Machine-learning estimates, not calculations

ML-predicted r²SCAN+rVV10 predicts that a platinum(100)/scandium trialuminide (110) junction has a work per unit area to separate the interface into two free surfaces of 5.52 J/m².
ML-predicted r²SCAN+rVV10 predicts that an ytterbium disilicide (101̄1)/nickel monoaluminide (111) junction has a work per unit area to separate the interface into two free surfaces of 3.05 J/m².
ML-predicted r²SCAN+rVV10 predicts that a ruthenium(101̄0)/CaSnF₆(112̄0) junction (remark: this method failed a lab check: work of separation) has a work per unit area to separate the interface into two free surfaces of 0.77 J/m².
ML-predicted r²SCAN+rVV10 predicts that Pm-3m MgPd(100) on Fm-3m AgCl(100) (remark: this method failed a lab check: work of separation) has a work per unit area to separate the interface into two free surfaces of 1.25 J/m².
ML-predicted r²SCAN+rVV10 gives gallium(010) bonded to magnesium silicon nitride (100) (remark: this method failed its lab check) a reversible work per unit area to separate the interface into two free surfaces of 1.86 J/m².
ML-predicted r²SCAN+rVV10 gives calcium(111) bonded to TiAl-terminated Ti₃AlC(111) (remark: this method has passed no lab check, and failed one on pairs that react) a reversible work per unit area to separate the interface into two free surfaces of 2.03 J/m².
ML-predicted r²SCAN+rVV10 gives a molybdenum monocarbide (101̄0)/tin(100) junction a work per unit area to separate the interface into two free surfaces of 1.95 J/m².
ML-predicted r²SCAN+rVV10 predicts that an Y₅Ge₃(0001)/Zr₂InN(0001) junction has a work per unit area to separate the interface into two free surfaces of 2.89 J/m².
ML-predicted r²SCAN+rVV10 gives P63/mmc Co(0001) on Fd-3m YRh2(111) a work per unit area to separate the interface into two free surfaces of 3.2 J/m².
ML-predicted r²SCAN+rVV10 gives Fm-3m ScAs(100) on F-43m CdSe(100) (remark: this method failed a lab check: work of separation) a work per unit area to separate the interface into two free surfaces of 0.51 J/m².
ML-predicted r²SCAN+rVV10 gives an YGa₂(101̄1)/CuAu₃(110) junction a work per unit area to separate the interface into two free surfaces of 2.71 J/m².
ML-predicted r²SCAN+rVV10 gives a Pd₃Te₂(110)/fcc cobalt(111) junction a work per unit area to separate the interface into two free surfaces of 2.51 J/m².
ML-predicted r²SCAN+rVV10 gives Fm-3m Ag(111) on I4/mcm Nb5Si3(100) a work per unit area to separate the interface into two free surfaces of 2.57 J/m².
ML-predicted r²SCAN+rVV10 predicts that Ag(001) on TiO2(110) (brookite structure) (remark: this method failed a lab check: a work of adhesion's change between two substrates) has a reversible work per unit area to separate the interface into two free surfaces of 0.77 J/m².
ML-predicted r²SCAN+rVV10 gives a nickel monoaluminide (110)/molybdenum phosphide (101̄0) junction a work per unit area to separate the interface into two free surfaces of 2.52 J/m².
ML-predicted r²SCAN+rVV10 predicts that I4/mcm Ir3Si(110) on Pm-3m ZrRu(110) has a work per unit area to separate the interface into two free surfaces of 5.62 J/m².
ML-predicted r²SCAN+rVV10 predicts that P-6m2 GaSe(0001) on Pnma YCuS2(100) has a work per unit area to separate the interface into two free surfaces of 0.26 J/m².
ML-predicted r²SCAN+rVV10 gives Pnma Sr2Ge(100) on R-3m MgCN2(01-12) a work per unit area to separate the interface into two free surfaces of 0.69 J/m².
ML-predicted r²SCAN+rVV10 predicts that a MnGa(001)/ditantalum nitride (112̄1̄) junction has a work per unit area to separate the interface into two free surfaces of 4.01 J/m².
ML-predicted r²SCAN+rVV10 predicts that P63/mmc Os(10-11) on Pm-3m FeNi3(110) has a work per unit area to separate the interface into two free surfaces of 5.31 J/m².
ML-predicted r²SCAN+rVV10 predicts that Fm-3m K2Pt(110) on Pbcn CaNb2O6(010) has a work per unit area to separate the interface into two free surfaces of 0.97 J/m².
ML-predicted r²SCAN+rVV10 gives Fm-3m ThGe(100) on Pm-3m NbRh3(100) a work per unit area to separate the interface into two free surfaces of 3.71 J/m².
ML-predicted r²SCAN+rVV10 predicts that Pm-3m ZrRu(111) on P63/mmc PdTe(10-10) has a work per unit area to separate the interface into two free surfaces of 2.98 J/m².
ML-predicted r²SCAN+rVV10 gives an Y₃Ge₅(010)/rubidium iodide (110) junction (remark: this method failed a lab check: work of separation) a work per unit area to separate the interface into two free surfaces of 0.43 J/m².